Predictions of a model fitted to DFT for materials that may not exist.

formula & space group & functional & result \\
\hline
La$_{5}$Mg$_{4}$Ni$_{3}$Ge$_{4}$Ir$_{3}$ & C2/m & ML-DFT-r2SCAN & abs. cross section per particle volume (small sphere in water, 400–700 nm) 16.0 μm²/μm³ \\
Sc2AlNi3Rh6 & P4/mmm & ML-DFT-r2SCAN & Im ε$_{inter}$ at ħω = 1.5 eV 34.3 \\